Estimated by a model fitted to DFT

When LaCd (100) on top of Bi2TeO6 (010) is calculated with ML-estimated r²SCAN+rVV10 (remark: this method failed a lab check: work of separation), the work of separation is 6.65 J m⁻².
When germanium selenide (100) on top of sodium iodide (100) is calculated with ML-estimated r²SCAN+rVV10, the work of separation is 0.28 J m⁻².
When Rb2HgO2 (110) on top of silicon (110) is calculated with ML-estimated r²SCAN+rVV10, the work of separation is 1.77 J m⁻².
We ran ML-estimated r²SCAN+rVV10 on Pm-3m SrMg(111) on P63/mmc AgCoO2(0001) (remark: this method failed a lab check: work of separation) and found that its work of separation is 3.9 J m⁻².